Estimated by a model fitted to DFT

rutile RuO2(100)/orthorhombic Sc2S3(001) by estimated r²SCAN+rVV10 (remark: this method failed a lab check: work of separation) -> interface separation energy 1 J m-2
orthorhombic Ba2ZnAs2(110)/orthorhombic LiC(101) by estimated r²SCAN+rVV10 -> interface separation energy 0.7 J m-2
P63/mmc Ta2AlC(0001) on P4bm Ba2TiSi2O8(110) by estimated r²SCAN+rVV10 (remark: this method failed a lab check: work of separation) -> interface separation energy 2.3 J m-2
P-6m2 NbN(10-12) on I-43d Y2C3(100) by estimated r²SCAN+rVV10 -> interface separation energy 3.6 J m-2
orthorhombic HfSi(210)/body-centered tetragonal In(001) by estimated r²SCAN+rVV10 -> interface separation energy 1.5 J m-2
CsCl-type SmRh(111)/cubic TmAu(111) by estimated r²SCAN+rVV10 -> interface separation energy 3.4 J m-2
hexagonal Sc5Ge3(10-10)/hexagonal Pt2Si3(0001) by estimated r²SCAN+rVV10 -> interface separation energy 3.3 J m-2
fluorite-type NiSi2(110)/cubic SrN2O6(110) by estimated r²SCAN+rVV10 (remark: this method failed a lab check: work of separation) -> interface separation energy 0.8 J m-2
hexagonal Hf(10-11)/hexagonal Na3As(0001) by estimated r²SCAN+rVV10 (remark: this method failed a lab check: work of separation) -> interface separation energy 1.2 J m-2
Y(0001) deposited on Sr-terminated SrZrO3(101) by estimated r²SCAN+rVV10 (remark: this method failed a lab check: a work of adhesion's change between two substrates) -> work of interfacial separation per unit area 1.4 J m-2
rhombohedral GaBO3(10-14)/monoclinic InTaO4(010) by estimated r²SCAN+rVV10 -> interface separation energy 0.9 J m-2
tetragonal HfO2(001)/antiperovskite K3OI(110) by estimated r²SCAN+rVV10 -> interface separation energy 0.4 J m-2
trigonal Te(10-10)/trigonal MgBe2N2(10-11) by estimated r²SCAN+rVV10 -> interface separation energy 0.4 J m-2
Fm-3m K2SnCl6(100) on Fm-3m SrSe(100) by estimated r²SCAN+rVV10 -> interface separation energy 0.2 J m-2
Li(110) on HfSi(111) (FeB structure) by estimated r²SCAN+rVV10 (remark: this method has passed no lab check, and failed one on pairs that react) -> work of interfacial separation per unit area 1.9 J m-2
orthorhombic FeAl3Si2(100)/hexagonal NiAs(10-11) by estimated r²SCAN+rVV10 -> interface separation energy 2.4 J m-2